Machine-learning estimates, not calculations

According to ML-predicted HSE06, the Sn_Hf-H_i pair in polar orthorhombic HfO2 (remark: shallow levels aren't counted) has a transition level above valence band (-1/-3) of 4.73 eV. At the estimated HSE06 level, S on C's site next to interstitial vanadium (V, which isn't a vacancy) in 3C-SiC (space group F-43m) (remark: shallow levels aren't counted) shows a (4+/3+) transition level above the valence band of 0.42 eV. According to estimated HSE06, a complex of Sc at an Al site and a missing O atom in θ-Al2O3 has a binding energy (attraction positive) for Sc_Al(0) + v_O(+2) → Sc_Al–v_O(+2) of 0.2 eV. At the ML-predicted HSE06 level, an Y atom occupying a Si site paired with a Li_i interstitial in α-quartz SiO2 shows a complex binding energy for total charge +2 of 0.03 eV.